Learned estimates of DFT results for possibly hypothetical materials.

- orthorhombic Sr3Sb2O (No. 55), (211) surface plane: ML-r²SCAN+rVV10 filled surface states above valence top 0.30 eV
- monoclinic SbIn2GaS6 (No. 11), temperature: 300 K: ML-r²SCAN+rVV10 frequency below which heat is carried (90%) 108 cm-1
- orthorhombic Ba3LaSe4 (No. 65): ML-r²SCAN+rVV10 interband ε2 (0.75 eV) 0.6
- hexagonal La2Sr (No. 194): ML-r²SCAN elastic constant (C12) 14 GPa
- orthorhombic CoTiSbO6 (No. 26): ML-r²SCAN shifted to the HSE06 gap direct absorption at 589 nm 0 per μm
- Imm2 Cu2SnTe3(010) on P3221 GeS2(10-11), fit 2: ML-r²SCAN+rVV10 interface dipole -0.6 eV
- tetragonal MoNiRhIr (No. 119): ML-r²SCAN Young's modulus 367 GPa
- rhombohedral Ag6Te2PS10O (No. 160): ML-r²SCAN+rVV10 absorption of a small sphere in water (400 to 700 nm) 6.8 μm²/μm³
- tetragonal HfV4Ru5 (No. 123): ML-r²SCAN resistivity times mean free path 11 ×10⁻¹⁶ Ω m²
- orthorhombic BaIrCuIn5 (No. 44): ML-r²SCAN lowest plasmon 11 eV
- Pt6ZnP4 (P-6m2): ML-r²SCAN elastic constant (C33) 250 GPa
- orthorhombic SrPt6Hf6 (No. 71): ML-r²SCAN absorption of a small sphere in water (700 to 1350 nm) 5.4 μm²/μm³
- triclinic Dy4Ge3O12 (No. 2): ML-r²SCAN (remark: 4f moments left out) net magnetic moment 0.00 μB per atom
- Ag6MgF12 (R-3): ML-r²SCAN widest phonon gap 28 cm-1
- orthorhombic SrYAgSe3 (No. 63): ML-HSE birefringence 0.11
- monoclinic V9Zn8Cu3Ni3Pd (No. 11): ML-r²SCAN plasmonic quality −ε1/ε2 at 633 nm 0.1